Rough figures, taken from calculations and perturbed at random.

In approximate hybrid DFT (HSE06), the metastable charge-state transition level (3+/2+) referenced to the VBM associated with N_O-H_i in monoclinic IGZO (P2/m, no. 10, atomically ordered alloy) is 0.96 eV.
The short answer is that the approximate hybrid DFT (HSE06) binding energy of the complex (neutral pair from neutral constituents, > 0 is attractive) for O_C-N_i in 4H-silicon carbide (remark: O_C–N_i(0) can rearrange into a lower defect; O_C–N_i can rearrange into a lower defect; N_i can rearrange into a lower defect) is 3.3 eV.
Approximate HSE06 + SOC puts the CBO (InP relative to In0.875Al0.125As0.125P0.875) for the In0.875Al0.125As0.125P0.875/InP heterojunction, (001) orientation, at the in-plane lattice constant of InP at -0.1 eV.
In the case of C_B-C_B in hexagonal boron nitride, the charge-state transition level (2+/+) referenced to the VBM from approximate hybrid DFT (HSE06) is about 2.1 eV.
The approximate DFT (r2SCAN) value of the migration barrier for 3D percolation for Si migration by the vacancy mechanism in Ag (Fm-3m, fcc, on Ag's site, paired with a vacancy of Ag) is about 1.09 eV.
